Surrogate-model predictions

Compound; Functional; Remark; Work of separation [J/m^2]
orthorhombic Sr2GeSe4(010)/monoclinic ZrS3(001) stack; ML-predicted r²SCAN+rVV10; -; 0.32
cubic NbO(110)/cubic CuCl(110) stack; ML-predicted r²SCAN+rVV10; this method failed a lab check: work of separation; 1.22
tetragonal Pd4Se(110)/tetragonal PaAs2(001) stack; ML-predicted r²SCAN+rVV10; -; 2.76
cubic PrPt2(100)/rhombohedral Bi2Te3(0001) stack; ML-predicted r²SCAN+rVV10; this method failed a lab check: work of separation; 1.54
orthorhombic ScSi(010)/tetragonal MgF2(110) stack; ML-predicted r²SCAN+rVV10; this method failed a lab check: work of separation; 0.58
cubic NdCd(100)/cubic TmMg(100) stack; ML-predicted r²SCAN+rVV10; -; 2.74
tetragonal SrMoO4(101)/orthorhombic MgB4(001) stack; ML-predicted r²SCAN+rVV10; -; 0.77
AgMg(110) on N-ended Ta2N(−12−11) (ε-Fe2N structure); ML-predicted r²SCAN+rVV10; this method has passed no lab check, and failed one on pairs that react; 2.01
orthorhombic TiGe2(010)/trigonal CaCd2As2(0001) stack; ML-predicted r²SCAN+rVV10; this method failed a lab check: work of separation; 0.93
cubic TmAu(110)/orthorhombic ZrO2(100) stack; ML-predicted r²SCAN+rVV10; this method failed a lab check: work of separation; 1.79
hexagonal Y5Ge3(10-10)/tetragonal CuAu(110) stack; ML-predicted r²SCAN+rVV10; -; 2.89
P312 SrGeTeO6(0001) on Fm-3m ZrO2(110); ML-predicted r²SCAN+rVV10; -; 0.9